* amorphous Co0.65Y0.35: ML-r2SCAN (remark: a learned potential made the glass) formation energy 0.0 eV/atom
* AcZn2O2(PO4) (Pnma), Zn migration by the interstitial mechanism, charge: 2, path: the easiest: ML-HSE06 on a learned potential's paths migration barrier 0.4 eV
* strontium phosphate (Sr3(PO4)2) (#14), (11-1) surface: ML-r²SCAN+rVV10 ionization energy 5.7 eV
* IrSi3As2 (P1), (10-1) surface: ML-r2SCAN adsorption energy of O by r2SCAN -1.0 eV
* amorphous Si0.59B0.17Ti0.16Al0.08Ox: ML-r²SCAN+rVV10 (remark: a learned potential made the glass) density 2.4 g/cm³
* In0.3125Al0.6875As0.375P0.625/In0.75Al0.25As0.25P0.75 on InP(001): ML-HSE06 with spin–orbit coupling (remark: this method failed a lab check) hole barrier from the first layer into the second 0.0 eV
* Sr2VN3 (strontium vanadium nitride) (#15), W_V, growth conditions giving the lowest defect formation energy: ML-r²SCAN with HSE06 band edges (remark: further charges may be stable) formation energy with Fermi level in mid gap -0.5 eV
* Na6Ag6BrF23 (#42): ML-GW (G0W0@HSE06) estimated band gap 4.7 eV
* LiRhP2O7 (#4), F_O: ML-DD-RSH-CAM (remark: further charges may be stable) transition level above valence band (0/-1) 4.9 eV
* SrY2Mg3Sb2O12 (Cc): ML-TASK estimated band gap 5.3 eV
* Sr3SiMo18Pd6Se26 (P-62m): ML-r2SCAN energy of formation -0.7 eV/atom
* bismuth antimonate (BiSbO4) (#14): ML-r2SCAN (remark: without LO-TO splitting) top optical phonon 741 cm-1
* HoBe2Co13Ir3Pt3 (P6/mmm): ML-r2SCAN energy of formation -0.1 eV/atom
* film of Mn2Au(110) on GaS(0001): ML-r²SCAN+rVV10 (remark: this method failed a lab check) work of separation 0.5 J/m²
* Ca-Mg-Sn compound Ca8Mg2Sn (#71): ML-r2SCAN bulk modulus 23 GPa
* Ca-Cu-Ir compound CaCu2Ir2 (#70), (111) surface: ML-r2SCAN work function 3.5 eV
* bilayer CaZrI6: ML-r²SCAN+rVV10 (remark: this method failed a lab check) work of separation 0.20 J/m²
* InP(110)/Ba2CaWO6(112) interface: ML-r²SCAN+rVV10 with HSE06 band edges valence offset (film less substrate) 2.7 eV
* selenium tetrafluoride (SeF4) (#19): ML-r²SCAN and r²SCAN+rVV10 electronic permittivity 2.5
* ordered La2Te1.5S1.5 (#2): ML-r2SCAN static permittivity 18
* KUCdSbO7 (#148): ML-r2SCAN mean electron mass 25 m_e
* W2MoCl6 (tungsten molybdenum chloride) (#64), (110) surface: ML-r²SCAN+rVV10 surface energy 0.2 J/m2
* PbHf0.5Ge0.5O3/PbZr0.25Ti0.75O3 heterojunction on a (001) CaGeO3 substrate: an ML model of a dielectric-dependent hybrid with spin–orbit coupling (remark: this method failed a lab check) hole barrier from the first layer into the second -0.3 eV
* PtSn4/InAs(110) Schottky contact: ML-r2SCAN interface energy 0.6 J/m²